Approximate values: calculated results with some random noise added.

When WTe2 on WSSe (remark: this method failed a lab check: barrier for holes) is treated with approximate r2SCAN+rVV10 with HSE06 band edges, the valence band offset (bottom layer relative to the top layer) is about -0.72 eV.
Turning to Ga for Si in plane 1 (site 1, with 3 Ti, 2 Ge and 1 Si as neighbours) at a contact of amorphous Ti0.62(Si,Ge)0.38 on Si0.5Ge0.5, sample 3, the approximate r2SCAN (VASP, relaxed, k points: 4) ΔΦBn amounts to about -0.1 eV.
According to approximate r2SCAN+rVV10 with HSE06 band edges, the conduction band offset (film relative to the substrate) for the Sr₂B₂O₅(101)/Ta₃N₅(001) heterojunction equals 1.47 eV.
Modelling the Si-vacancy pair (Si_Ge–V_Ge) in rutile germanium(IV) oxide (remark: Si_Ge–v_Ge(+2) can rearrange into a lower defect; Si_Ge–v_Ge can rearrange into a lower defect) with approximate r2SCAN meta-GGA, one finds that the metastable double donor level (+2/+1) above Ev is -0.80 eV.
In approximate HSE06 hybrid DFT, the binding energy for Fermi level at the host's own trapped hole's level (positive = bound) associated with the Cl-Mg pair (Cl_O–Mg_Ga) in monoclinic gallium sesquioxide is 0.75 eV.
